Learned estimates of DFT results for possibly hypothetical materials:

ML-r2SCAN run on NiSi2 on Ga2AsP (110) finished: areal energy density of the interface = 0.93 J m-2
ML-r2SCAN run on Yb on GaN (000-1) finished: areal energy density of the interface = -0.03 J m-2
ML-r2SCAN run on Gd on AlGaN2 (10-10) finished: areal energy density of the interface = -2.09 J m-2
ML-r2SCAN run on ZrB12 on AlGaSb2(110) finished: areal energy density of the interface = 1.25 J m-2
ML-r2SCAN run on HfNi2Ga on AlP (001) finished: areal energy density of the interface = 0.60 J m-2
ML-r2SCAN run on TaS2 on GaN (10-10) finished: areal energy density of the interface = 1.27 J m-2
ML-r2SCAN run on ZrNi on AlAs(110) finished: areal energy density of the interface = 0.27 J m-2
ML-r2SCAN run on NbCr2 on InAlAs2 (001) finished: areal energy density of the interface = 0.67 J m-2
ML-r2SCAN run on NbSi2 on N-terminated diamond(001) finished: areal energy density of the interface = 3.41 J m-2
ML-r2SCAN run on Fe on AlGaN2 (000-1) finished: areal energy density of the interface = 3.96 J m-2
ML-r2SCAN run on HfZn2 on In2AsP(001) finished: areal energy density of the interface = 0.15 J m-2
ML-r2SCAN run on Be4B on CdS (10-10) finished: areal energy density of the interface = 0.67 J m-2